- Al2H6ONCl in P21/m: ML-r2SCAN+rVV10 elastic shear modulus 10.6 GPa
- NiAl(110)/β-YF3-type YF3(001) interface: ML-r2SCAN+rVV10 (remark: this method failed a lab check) work of interfacial separation per unit area 0.69 J/m²
- LiS5Sr2U in Cmc2_1: ML-DFT (r2SCAN) electronic part of the relative permittivity at the r²SCAN level 5.69
- BaTiO3/PbZrO3 on NdScO3(001): an ML model of a dielectric-dependent hybrid + spin-orbit coupling (remark: this method failed a lab check) valence-band edge of BaTiO3 above that of PbZrO3 -0.55 eV
- ORa in I4/mmm: ML-r2SCAN+rVV10 B0 63 GPa
- Co3Cu5 in Cmmm: ML-DFT (r2SCAN) estimated band-gap energy 0.00 eV
- MgTe2O5(010)/As2Te3(001): ML-r2SCAN+rVV10 with HSE06 band edges valence-band edge of MgTe2O5 above that of As2Te3 -1.43 eV
- crystalline NbAlC2 on an a-Al2O3 substrate, with 7 O/nm² at the interface: ML-DFT (r2SCAN) (remark: a learned potential made the glass; this method failed a lab check) WF_eff 4.54 eV
- Ba3N2O12Si6 (0001) in P-3, from the bulk band edges: ML-hybrid DFT (HSE06) ionization potential 5.10 eV
- β-In0.25Ga1.75O3/β-Al0.25In0.25Ga1.5O3 on β-Al0.5Ga1.5O3(010): an ML model of a dielectric-dependent hybrid + spin-orbit coupling (remark: this method failed a lab check) conduction-band edge of β-Al0.25In0.25Ga1.5O3 above that of β-In0.25Ga1.75O3 0.23 eV
- AgCNaO3 in Cm: ML-DFT (r2SCAN) B0 54 GPa
- GaAs–In0.125Al0.3125Ga0.5625As0.5625Sb0.4375 heterointerface on InP(001): ML-HSE06 + spin-orbit coupling (remark: this method failed a lab check) conduction-band edge of In0.125Al0.3125Ga0.5625As0.5625Sb0.4375 above that of GaAs 0.45 eV